# ML estimates for known or invented materials (not simulated directly)

- Mg5Cu6Sb in Immm: ML-r²SCAN reflectance (633 nm) 70.9 %
- La2Ir5Co4 in Fmmm: ML-r²SCAN reflectance (633 nm) 62.5 %
- MgIr4Ga3 in P4/mmm: ML-r²SCAN reflectance (633 nm) 45.7 %
- La3AuPb in Cmmm: ML-r²SCAN reflectance (633 nm) 56.3 %
- Ba3YP6Pd12 in P-1: ML-r²SCAN reflectance (633 nm) 46.6 %
- La3Zn2Au in P4/mmm: ML-r²SCAN reflectance (633 nm) 60.9 %
- YPd5Ga in P4/mmm: ML-r²SCAN reflectance (633 nm) 50.9 %
- NbPdB in Pnma: ML-r²SCAN reflectance (633 nm) 56.8 %
- BaLa2Y2Mg2Ru2 in P4/mmm: ML-r²SCAN reflectance (633 nm) 51.9 %
- Y6Hf2GaCu15Bi6 in P4/mmm: ML-r²SCAN reflectance (633 nm) 52.3 %
- Rh2ZrIn in P4mm: ML-r²SCAN reflectance (633 nm) 47.7 %
- Ba6In2O in Fm-3m: ML-r²SCAN reflectance (633 nm) 45.8 %
- CaNbPt2Al in I-4m2: ML-r²SCAN reflectance (633 nm) 46.8 %
- Sc2SnSiP4 in Fmm2: ML-r²SCAN reflectance (633 nm) 44.2 %
- Ag15Sc4Sn in P4/mmm: ML-r²SCAN reflectance (633 nm) 62.0 %
- LaRh3SnSi in P-6m2: ML-r²SCAN reflectance (633 nm) 58.7 %
- Ta4Ni9U3 in Pmm2: ML-r²SCAN reflectance (633 nm) 58.5 %
- KLiNiGe in Pmc21: ML-r²SCAN reflectance (633 nm) 46.5 %
- MnNi4Pt3Au12 in C2/m: ML-r²SCAN reflectance (633 nm) 62.4 %
- Y3Mg3PtAu2 in P-62m: ML-r²SCAN reflectance (633 nm) 61.7 %
- LaNiRh2Ga4 in R-3m: ML-r²SCAN reflectance (633 nm) 53.1 %
- Ba2Ni3CuAs4 in P-4m2: ML-r²SCAN reflectance (633 nm) 41.7 %
- UAsTe in P4/nmm: ML-r²SCAN+rVV10 reflectance (633 nm) 38.1 %
- CaMg9Rh3 in C2/m: ML-r²SCAN reflectance (633 nm) 64.2 %
- Ba14ZnAgSnPt5 in R3m: ML-r²SCAN+rVV10 reflectance (633 nm) 48.4 %
- La6AgIn in I4/mmm: ML-r²SCAN reflectance (633 nm) 67.5 %
- Yb4Ni6In23 in C2/m: ML-r²SCAN reflectance (633 nm) 66.2 %
- Ti6C2OBr3 in Cmm2: ML-r²SCAN reflectance (633 nm) 49.7 %
- CaDyPdZn in Amm2: ML-r²SCAN reflectance (633 nm) 65.8 %
- Ni6Zn5Al in C2/m: ML-r²SCAN reflectance (633 nm) 62.2 %
- Sr2Ru2Ga2C in C2/m: ML-r²SCAN reflectance (633 nm) 45.0 %
- Mg2ZrPd in I212121: ML-r²SCAN reflectance (633 nm) 59.3 %